Estimates, from a fitted model

For each compound: ML-estimated rigidity modulus [GPa]; ML-estimated tensile modulus [GPa]; ML-estimated point of fusion [K]; ML-estimated thermal expansion coefficient α [10⁻⁶/K]; ML-estimated thermal conductivity [W/(cm K)]
As2Se5 10.1, 24.8, 512, 24.7, 0.0133
Ho2HgS3.2Se0.8 (No. 12) 24.5, 64, 1632, 7.7, 0.0134
V2Ho 24.1, 62, 1502, 7.9, 0.087
Sr2TiCO6 60, 149, 1758, 12.6, 0.0329
NdTi12 39.9, 104, 1599, 9.6, 0.081
Hf5P3 (No. 193) 79, 204, 2540, 9.0, 0.067
ZnHfNi2Sb2 (No. 216) 53, 136, 1403, 11.5, 0.0304
ZnSi 46.0, 116, 777, 13.8, 0.184
Ga2BaAl2O7 41.4, 110, 1961, 5.7, 0.0314
NiF 39.8, 103, 1190, 15.1, 0.323
YB5.415Al0.285 88, 218, 2544, 6.3, 0.386
Fe8Ir 78, 205, 1703, 10.5, 0.304
Ti2AlC0.78N0.22 116, 274, 2229, 8.3, 0.308
Fe2.925Ba0.081Mg0.069V1.9Ge0.12Si2.88O12 69, 179, 1629, 6.3, 0.0368
Mg0.95Mn0.05O2H2 36.6, 87, 990, 14.8, 0.121
PdNi(SeO3)2 25.9, 66, 955, 14.3, 0.0327
Y0.92Dy0.08B5.9 80, 198, 2586, 6.0, 0.404
NbCrAl 86, 218, 1800, 9.4, 0.090
Y2BeRh2O7 82, 214, 1966, 7.8, 0.0422
BaTa2Bi2Fe9 48.6, 128, 1488, 11.8, 0.0474
Yb3Si2 (No. 127) 34.0, 84, 1595, 14.3, 0.0211
Ti3Al0.77Si0.33C1.8 129, 303, 2416, 8.9, 0.301
Fe2.925Ca0.081Mg0.0587Mn0.0103Al1.9Ge3O12 85, 215, 1664, 5.6, 0.0396
Ba0.92Ni4Sb11.26Sn0.74 41.8, 106, 1103, 13.4, 0.114
ErNbO4 67, 173, 2079, 8.5, 0.0292
ZrNiH4O5 44.6, 115, 1037, 14.0, 0.0248
Y2TeC4 38.8, 98, 1848, 11.0, 0.119
Mg2TaVBi2O10 44.6, 114, 1382, 7.1, 0.0141
NGe2 49.4, 121, 1085, 9.3, 0.166
Pr0.14Y0.86Pd 27.6, 77, 1492, 15.1, 0.223
AlMnNi (No. 225) 62, 161, 1507, 14.2, 0.262
TaPt 121, 321, 2592, 7.2, 0.380